Estimates, from a fitted model

# ML-estimated bandgap [electron-volts]; ML-estimated nanoindentation hardness [GPa]; ML-estimated total thermal conductivity [W/mK]; ML-estimated ΔH_f [eV/atom]; ML-estimated bulk modulus [GPa]
Ga2Bi(AsO4)3 3.8 6.6 2.42 -1.64 95
Bi0.3Sb0.7SeI 1.5 0.74 0.64 -0.30 22.3
monoclinic Li7B3CN4 (P21/c) 3.9 5.7 5.0 -0.87 60
Cs2CuCl1.23Br2.77 1.8 0.9 0.64 -1.53 14.5
Ti2Ga2NiTe2S6 0.55 2.6 1.13 -0.99 41.1
CrH2I5 1.4 1.3 1.12 -0.36 12.0
cubic Tl2PdPbBr6 (Pm-3m) 1.6 0.64 0.392 -0.80 19.5
hexagonal B0.75Gd0.25P (P63/mmc) 1.0 10 10.5 -0.63 115
AsOI 2.5 1.4 2.01 -0.77 18.0
YPb7Br3O7 2.8 1.8 0.88 -1.55 34.1
GaN0.9999C0.0001 3.4 16 181 -0.75 207
TiTl2Br6O18 3.6 2.2 1.10 -0.37 25.0
SiOsS 1.4 12 18.5 -0.49 185
GeO 2.0 3.5 6.4 -1.41 39.6
Pmn21 Cu2CdGeS2.4Te1.6 1.5 2.6 1.43 -0.37 64
Cd0.89Mg0.11Se 2.0 1.0 2.99 -0.80 52